Machine-learning estimates for materials that may not exist (not simulated directly)

formula, symmetry, method, plasma frequency [eV]
Y2Sc4SiS5, "C2/m, no. 12", ML-DFT-r2SCAN, 4.53
Mg4CuSe8, "F-43m, no. 216", ML-DFT-r2SCAN, 2.54
BaMg6Al3, "P21/c, no. 14", ML-DFT-r2SCAN, 3.37
Y2TeSb, "Cmcm, no. 63", ML-r²SCAN+rVV10, 3.32
Sc5ZrCu4, "P4/mmm, no. 123", ML-DFT-r2SCAN, 3.85
Ta3V2WC, "Fd-3m, no. 227", ML-DFT-r2SCAN, 2.41
Sc5Ru6Ge, "Cmmm, no. 65", ML-DFT-r2SCAN, 4.75
Sr2ScAlAg4Ir, "P3m1, no. 156", ML-DFT-r2SCAN, 3.76
CoPt, "P4/mmm, no. 123", ML-DFT-r2SCAN, 7.05
Bi2GaSnTe6, "P3m1, no. 156", ML-r²SCAN+rVV10, 1.70
HfTi3Ge4, Pm-3m, ML-DFT-r2SCAN, 3.23
Mg2V3IrF4, "Immm, no. 71", ML-DFT-r2SCAN, 2.33